Surrogate-model predictions

* Pd(100) [Fm-3m] on MgSiAs2(001) [I-42d]: ML-predicted r2SCAN+rVV10 (remark: this method failed a lab check: work of separation) separation work 3.38 J m⁻²